Calculated results with some random noise added

Task: estimate the approximate HSE06 result for a missing O atom beside a Ti atom occupying a Hf site in ferroelectric orthorhombic HfO2.
Answer: binding energy (positive if they attract) (Ti_Hf(0) + v_O(+2) → Ti_Hf–v_O(+2)) 0.41 eV

Task: estimate the approximate HSE06 result for a complex of a single Y atom replacing Al and Hf substituting for Al at nearest-neighbour separation in α-Al2O3 (remark: some electrons of Hf_Al–Y_Al(-2) may be the host's own; some electrons of Hf_Al(-2) may be the host's own).
Answer: energy gain upon Hf_Al(-2) + Y_Al(0) → Hf_Al–Y_Al(-2) 1.11 eV

Task: estimate the approximate r2SCAN result for Ni in interstitial configuration with charge 0 in cuprite Cu2O (remark: At the highest saddle the closed shell isn't the lowest electronic state).
Answer: long-range migration barrier (in all three dimensions) 0.2 eV

Q: What does approximate r2SCAN give for S_Si with a neighbouring V_Si in the -2 charge state in 4H-SiC?
A: The diffusion barrier (within the (0 0 1) plane) is 4.77 eV.

Task: estimate the approximate HSE06 result for the 1NN complex of Mg substituting for Zr with one Sc atom in place of a host Zr atom in monoclinic ZrO2 (remark: the host may rearrange around Mg_Zr–Sc_Zr(0)).
Answer: binding energy of the neutral pair 0.65 eV

Q: What does approximate HSE06 give for Y on Hf's site next to a vacancy of O in HfZrO4 (Pc) (an ordered alloy)?
A: The binding energy (positive if they attract) (Y_Hf(-1) + v_O(0) → Y_Hf–v_O(-1)) is 0.05 eV.

Task: estimate the approximate HSE06 result for Fe on Ga's site next to Zn on Ga's site in wurtzite GaN.
Answer: neutral-state association energy 0.42 eV

Task: estimate the approximate HSE06 result for a complex of substitutional boron on the silicon sublattice and fluorine replacing an oxygen atom in low quartz (SiO2) (remark: B_Si–F_O(-2) has rearranged away from the named sites).
Answer: binding energy (positive if they attract) (Fermi level at the conduction band's bottom) -0.94 eV

Q: What does approximate HSE06 give for the V_O defect in the first coordination shell of Hf substituting for In in InGaZnO4 (P2/m) (an ordered alloy)?
A: The binding energy for all-neutral constituents is -0.53 eV.

Q: What does approximate r2SCAN give for sodium hopping via vacancies in CdTe (F-43m) (zinc-blende, on Cd's site, paired with a vacancy of Cd, charge -3) (remark: The guest and the vacancy have formal charges of one sign, so they may repel, and be kept together only by the definition; In r2SCAN a form with the empty site further from the guest, or the host further rearranged, lies up to 0.2 eV below the lowest compact form)?
A: The energy barrier for diffusion (excluding formation) (in all three dimensions) is 1.07 eV.

Q: What does approximate HSE06 give for a vacancy of Ge next to a vacancy of Ge in diamond-cubic Ge (Fd-3m)?
A: The energy of the -2/-3 transition below the conduction band bottom is 0.43 eV.

Task: estimate the approximate HSE06 result for a single Ga atom replacing Al directly beside the Mg_Al substitutional defect in 2H-AlN.
Answer: neutral-state association energy 0.09 eV

Q: What does approximate HSE06 give for the 1NN complex of Ca substituting for Y with the Si-on-Y substitution in C-type Y2O3?
A: The neutral binding energy is 4.53 eV.

Q: What does approximate HSE06 give for a Sn_Ga substitution next to substitutional Sn on the Ga sublattice in β-Ga2O3?
A: The neutral binding energy is -0.72 eV.